Estimated by a model fitted to DFT

Crystal; Functional; Remark; Work of separation [J/m²]
cubic niobium nitride (100)/cubic potassium iodide (100); ML-r²SCAN+rVV10; this method failed a lab check: work of separation; 0.36
P-1 HfZrO4(001) [baddeleyite (001)] on P4/mbm KAlF4(001); ML-r²SCAN+rVV10; -; 0.29
tetragonal titanium aluminide (101)/trigonal germanium dioxide (101̄0); ML-r²SCAN+rVV10; this method failed a lab check: work of separation; 3.55
orthorhombic Nb₂B₃(010)/trigonal silicon nitride (101̄0); ML-r²SCAN+rVV10; this method failed a lab check: work of separation; 3.49
tetragonal barium titanate (110)/tetragonal copper indium sulfide (101); ML-r²SCAN+rVV10; -; 0.77
copper(111) on an aluminum nitride (101̄0) (wurtzite type) substrate; ML-r²SCAN+rVV10; this method failed its lab check; 2.09
Fm-3m LaTe(100) on I4/mcm Nb5Si3(110); ML-r²SCAN+rVV10; -; 1.96
Ir(001) on Ti-ended Ti2GaC(0001) (211 MAX structure); ML-r²SCAN+rVV10; this method has passed no lab check, and failed one on pairs that react; 6.91
cubic V₃Sb(100)/hexagonal Ta₃AlC₂(0001); ML-r²SCAN+rVV10; -; 4.13
C2/m Ta2Te3(20-1) on Pm-3m NdZn(100); ML-r²SCAN+rVV10; -; 1.54
monoclinic titanium monoxide (201)/cubic Pd₃Sn(110); ML-r²SCAN+rVV10; -; 3.01
P21/c MoO2(10-1) on R-3m NaHF2(11-20); ML-r²SCAN+rVV10; this method failed a lab check: work of separation; 0.72
tetragonal diplatinum silicide (101)/hexagonal Ta₂GaC(0001); ML-r²SCAN+rVV10; -; 4.18
trigonal germanium nitride (101̄0)/orthorhombic barium titanate (010); ML-r²SCAN+rVV10; -; 1.91
hexagonal niobium nitride (101̄0)/hexagonal niobium gallium carbide (101̄0); ML-r²SCAN+rVV10; -; 1.91
hexagonal technetium(0001)/monoclinic Nb₂Se(001); ML-r²SCAN+rVV10; -; 2.42